Estimates, from a fitted model

# ML-estimated band gap [electronvolts]
Mg₀.₉₅Cu₀.₀₅O: 4.02
BiBr0.9I0.1O (P4/nmm): 2.29
CrS₀.₈O₀.₂Br: 1.42
Ba₀.₉₉₉Sr₀.₀₀₁ClI: 5.92
BaAgAuGeSe4 (C2): 1.56
Al2SiGeS6: 2.98
ReH₆SiN₃O₄: 3.41
KTbZnTe₃: 1.73
Ag₃InAl₂O₀.₀₈Se₅.₉₂: 2.05
Cs14Mn6Te4Se9: 2.59
Na₀.₀₇K₀.₉₃AsSe₂: 1.87
Cu₂CaMoO₆: 2.26
Cu₀.₆₁₁Ag₀.₀₃₉Al₀.₆₁Ge₀.₃₈S₂: 2.60
RbSb₀.₇₅Bi₀.₂₅Te₂: 0.37
AlTe₀.₆₄₄O₀.₂₇₆: 1.31
TlV(CuS₂)₂: 1.42
LiGeS₂: 2.60
Hg₁.₈₁₂H₂.₄₀₈₆O₀.₂₀₉₄Br: 3.09
Y₃SiAgS₇: 2.68
Ta₂Tl₃NaSe₁₂: 1.28
B₀.₀₄Pt₀.₉₆BiTe₃: 0.29
Ba4Ga5CuTe12: 0.92
potassium pentafluorodistannate(II) (KSn₂F₅): 4.58
GeMn0.7N2Zn0.3: 2.64